Estimates, from a fitted model

For each compound: ML-estimated incompressibility [GPa]; ML-estimated Debye temperature [K]; ML-estimated highest optical phonon frequency [meV]; ML-estimated thermal conductivity λ [W/(m K)]; ML-estimated melting point [K]
EuZr2: 48.6, 190, 20.8, 10.1, 1439
Fe0.17ZrSe1.88S0.12: 55, 240, 36.1, 1.67, 1572
InV2C (P63/mmc): 166, 480, 80.3, 27.8, 1920
Co2B3: 269, 790, 103, 33.8, 1708
Na5LiMn4P2O14: 71, 470, 135, 1.70, 1230
Te2WO6: 47.3, 270, 113, 2.59, 1079
NH4As4O6Cl: 25.0, 270, 253, 1.42, 558
VGe2: 135, 490, 35.7, 10.2, 1442